Surrogate-model predictions

- P4/mmm CuAu(001) on Fm-3m KCl(100): ML-r²SCAN+rVV10 (remark: this method failed a lab check: work of separation) interface separation energy 0.56 J m⁻²
- P4/mmm CuAu(101) on Pm-3m YPd3(100): ML-r²SCAN+rVV10 interface separation energy 2.89 J m⁻²
- FeSe2 (101) covered by BaSnO3 (100): ML-r²SCAN+rVV10 interface separation energy 0.73 J m⁻²
- Gd3GaO6 (110) covered by InN (10-10): ML-r²SCAN+rVV10 interface separation energy 1.6 J m⁻²
- Mo2N (001) covered by PdTe2 (0001): ML-r²SCAN+rVV10 interface separation energy 1.94 J m⁻²
- BaSnO3 (100) covered by Mo2B (211): ML-r²SCAN+rVV10 (remark: this method failed a lab check: work of separation) interface separation energy 2.54 J m⁻²
- Fe3Al2Si4 (021) covered by body-centered cubic W (110): ML-r²SCAN+rVV10 interface separation energy 4.73 J m⁻²
- Sb2Te3 (0001) covered by RbTbSe2 (0001): ML-r²SCAN+rVV10 interface separation energy 0.29 J m⁻²
- YB2 (10-11) covered by WC (10-11): ML-r²SCAN+rVV10 interface separation energy 3.28 J m⁻²
- P63/mmc Cr2AlC(0001) on C2/c SnNb2O6(100): ML-r²SCAN+rVV10 (remark: this method failed a lab check: work of separation) interface separation energy 1.52 J m⁻²
- SiO2 (100) [P43212] covered by NiGe (101): ML-r²SCAN+rVV10 (remark: this method failed a lab check: work of separation) interface separation energy 2.2 J m⁻²
- Mo2GaC (0001) covered by Li (111): ML-r²SCAN+rVV10 interface separation energy 2.57 J m⁻²